Estimates, from a fitted model

Columns: ML-estimated band gap [eV]; ML-estimated bulk modulus B [GPa]; ML-estimated Debye temperature [kelvin]; ML-estimated shear modulus G [GPa]; ML-estimated melting point T_m [K]
thallium(III) sulfide (Tl2S3) | 1.67 24 142 10 663
Ga1.6Sb0.4Se0.15 | 0.79 50 226 26 601
Ba0.94Ni0.06Sm2Sc2O7 | 4.36 150 469 80 2410
BaSm2Se4 | 2.14 53 217 27 1815
Ni3Te0.92W0.08O6 | 2.74 180 520 79 1868
Ga5Ag3SnO11 | 2.77 130 344 40 1514
Cs3N | 1.02 10 86.5 3.8 571
Mo0.9Nb0.1Br3 | 1.46 13 134 7.5 704
Ge0.94Si0.06C | 2.52 190 736 160 1861
BaAlSnH | 0.56 40 286 30 1030
ZnGe0.9As2Rh0.1 | 1.06 70 311 38 1097
Cd0.76Zn0.24O | 2.51 150 354 48 1539
Ge2SiS4 | 2.54 21 243 15 821
Pb1.84Ni0.16O | 0.93 43 144 17 836
Cs2Na0.98K0.02CeCl6 | 3.76 20 181 10 1024
Ca6Dy4Cd3S3O24 | 4.70 100 395 43 1720